A fitted model's guesses (not calculations):

Cu(111) on Li2O(111) (antifluorite structure) by ML-r2SCAN+rVV10 with HSE06 band edges => Schottky barrier to the conduction band 5.14 eV
Zn3(NO4)2 [P-1] by ML-r2SCAN => bulk modulus K 59 GPa
MoTe2 [R3m, #160], Nb replacing Mo by ML-r2SCAN+rVV10 with HSE06 band edges (remark: further charges may be stable) => E(0/−) - E_VBM 0.08 eV
KTa0.75Nb0.25O3/NaSbO3 on LaGaO3(001) by an ML model of a dielectric-dependent hybrid + spin-orbit coupling (remark: this method failed a lab check) => electron barrier from KTa0.75Nb0.25O3 into NaSbO3 -0.74 eV